Estimates, from a fitted model

Columns: ML-estimated highest phonon frequency [meV]; ML-estimated melting temperature T_m [K]; ML-estimated Debye temperature θ_D [K]; ML-estimated bulk modulus B [GPa]
Fe<sub>2</sub>O<sub>9</sub>SeSr<sub>3</sub> 93, 1600, 445, 150
Ba<sub>0.98</sub>Sr<sub>0.02</sub>V<sub>6</sub>O<sub>11</sub> 89, 1900, 554, 180
O<sub>19</sub>Os<sub>6</sub>Tb<sub>4</sub> (#197) 87, 1800, 381, 170
Cr<sub>2</sub>GeO<sub>4</sub> 90, 1700, 496, 130
Se<sub>14</sub>Tl<sub>6</sub>V<sub>2</sub>W<sub>3</sub> 43, 980, 129, 25
TiTe4 (P4/mcc) 32, 1100, 189, 37
SrYb2CuO5 81, 2100, 366, 120
K0.01Cs0.99Rb0.9Cl3 31, 620, 124, 11
BaBi<sub>2</sub>Ca<sub>2</sub> 21, 1500, 180, 29
AgLiO<sub>6</sub>P<sub>2</sub> 150, 950, 376, 53
H<sub>5</sub>K<sub>2</sub>O<sub>6</sub>P 380, 680, 346, 27
AsErSe 28, 1900, 279, 90
VSBr3 60, 520, 147, 13
ILiO<sub>6</sub>Sr<sub>2</sub> 92, 1600, 409, 100
Ir<sub>2</sub>Se<sub>3</sub> 33, 1600, 281, 130
In<sub>0.1</sub>Ga<sub>0.9</sub>As 33, 1300, 326, 72